Surrogate-model predictions for real and hypothetical materials.

compound  symmetry  theory  sunlight absorbed by an opaque piece [%]
Y5CuMoN4  Cmcm  ML-r²SCAN  55.9
ZrPdAs  #189  ML-r²SCAN  50.3
AgGaSn₃  #12  ML-r²SCAN  23.8
Ba₄Ca₃  #139  ML-r²SCAN  37.1
La3PbC  Pm-3m  ML-r²SCAN  53.6
Sm3AlH  Pm-3m  ML-r²SCAN  43.7
V10Si3Ge2As5  P21/m  ML-r²SCAN  47.6
La5Al7CrGaPd3  C2  ML-r²SCAN  41.9